Machine-learning estimates, not calculations

estimated r2SCAN+rVV10 predicts that a Fm-3m ScSe (100)/Fd-3m Ca2Ta2O7 (100) junction (remark: this method failed a lab check: work of separation) has a work of separation per unit area of 0.7 J/m². estimated r2SCAN+rVV10 gives a Pnma MoO3 (100)/P-4m2 AlGaAs2 (100) [zincblende (110)] junction a work of separation per unit area of 0.9 J/m². estimated r2SCAN+rVV10 gives an I4/mmm HfH2 (101)/P2_12_12_1 GeF2 (100) junction (remark: this method failed a lab check: work of separation) a work of separation per unit area of 0.6 J/m². estimated r2SCAN+rVV10 gives a Fm-3m SrS (100)/R-3m KLaS2 (0001) junction a work of separation per unit area of 0.2 J/m². estimated r2SCAN+rVV10 predicts that a Pnma BaI2 (100)/Cmce Ta3I7 (001) junction has a work of separation per unit area of 0.3 J/m². estimated r2SCAN+rVV10 gives a Pm-3m TiTc (110)/I-42d CdGeAs2 (101) junction (remark: this method failed a lab check: work of separation) a work of separation per unit area of 2.6 J/m². estimated r2SCAN+rVV10 gives R-3c InF3(01-12) on R-3m Bi2Te3(0001) a work of separation per unit area of 0.2 J/m². estimated r2SCAN+rVV10 predicts that Ca (111) in contact with Al2O3 (0001) (corundum structure) (remark: this method failed a lab check: a work of adhesion's change between two substrates) has an interface separation energy of 1.7 J/m². estimated r2SCAN+rVV10 predicts that a Fm-3m Mg2Si (111)/Pm-3m KTaO3 (110) junction has a work of separation per unit area of 1.2 J/m². estimated r2SCAN+rVV10 gives an I4/mmm Y2BiO2 (001)/R-3m NaRhO2 (10-14) junction (remark: this method failed a lab check: work of separation) a work of separation per unit area of 2.5 J/m². estimated r2SCAN+rVV10 predicts that Fm-3m LaSb(100) on P6/mmm YSi2(10-10) has a work of separation per unit area of 1.1 J/m². estimated r2SCAN+rVV10 predicts that P4/mmm CoPt(100) on I4/mcm W2B(001) has a work of separation per unit area of 5.6 J/m². estimated r2SCAN+rVV10 predicts that a Cmcm ScSi (001)/Im-3m Cr (100) junction has a work of separation per unit area of 2.5 J/m². estimated r2SCAN+rVV10 predicts that a P6_3/mmc Ru (10-10)/Fm-3m LiI (100) junction (remark: this method failed a lab check: work of separation) has a work of separation per unit area of 1.3 J/m². estimated r2SCAN+rVV10 gives a R-3m MoB2 (01-12)/I4/mmm Ba2SnO4 (001) junction (remark: this method failed a lab check: work of separation) a work of separation per unit area of 1.1 J/m². estimated r2SCAN+rVV10 predicts that P63mc AlN(0001)A on Pnnm RuAs2(010) has a work of separation per unit area of 2.3 J/m². estimated r2SCAN+rVV10 gives P63/mmc Hf(10-11) on R-3m KPrS2(10-14) (remark: this method failed a lab check: work of separation) a work of separation per unit area of 1.3 J/m². estimated r2SCAN+rVV10 gives a P6/mmm YSi2 (10-11)/P4/mmm TiAlN2 (110) [rock salt (100)] junction a work of separation per unit area of 1 J/m². estimated r2SCAN+rVV10 predicts that Pnma Sn2S3(001) on I4122 CdAs2(110) has a work of separation per unit area of 0.6 J/m². estimated r2SCAN+rVV10 gives a Fm-3m Co (111)/Im-3m Na (110) junction a work of separation per unit area of 1.5 J/m². estimated r2SCAN+rVV10 gives an Im-3m Na (100)/C2/m Ga2O3 (100) junction (remark: this method failed a lab check: work of separation) a work of separation per unit area of 0.7 J/m². estimated r2SCAN+rVV10 gives a Pm-3m NbIr3 (110)/P6_3/mcm Zr5Ge3 (10-10) junction a work of separation per unit area of 5.4 J/m². estimated r2SCAN+rVV10 predicts that a P4_132 Ta3Al2C (100)/Fd-3m C (100) junction (remark: this method failed a lab check: work of separation) has a work of separation per unit area of 3.9 J/m². estimated r2SCAN+rVV10 predicts that a P6_3/mmc Ti2GaC (0001)/Cmcm SrSn (010) junction has a work of separation per unit area of 1.8 J/m². estimated r2SCAN+rVV10 predicts that an I4/mmm OsAl2 (101)/Fm-3m ZrO2 (110) junction has a work of separation per unit area of 2.1 J/m². estimated r2SCAN+rVV10 predicts that a P4/nmm InBi (102)/I4/mmm NbPd3 (101) junction has a work of separation per unit area of 2.8 J/m². estimated r2SCAN+rVV10 gives P63/mmc Tm(0001) on R-3m NaRhO2(10-14) (remark: this method failed a lab check: work of separation) a work of separation per unit area of 3.8 J/m². estimated r2SCAN+rVV10 gives a Pnma Ca2Ge (011)/I-42d CuAlTe2 (110) junction a work of separation per unit area of 1.2 J/m². estimated r2SCAN+rVV10 gives an I-42d CuGaSe2 (101)/P4mm BaTiO3 (110) junction a work of separation per unit area of 0.6 J/m². estimated r2SCAN+rVV10 predicts that a Fm-3m TiC (100)/Fdd2 Ba3P4 (110) junction (remark: this method failed a lab check: work of separation) has a work of separation per unit area of 1 J/m². estimated r2SCAN+rVV10 gives a R-3m Bi (0001)/P4/nmm BiOBr (001) junction (remark: this method failed a lab check: work of separation) a work of separation per unit area of 0.3 J/m². estimated r2SCAN+rVV10 predicts that Ir (111) in contact with Zr-terminated SrZrO3 (101) (orthorhombic perovskite type) (remark: this method failed a lab check: a work of adhesion's change between two substrates) has an interface separation energy of 1.5 J/m².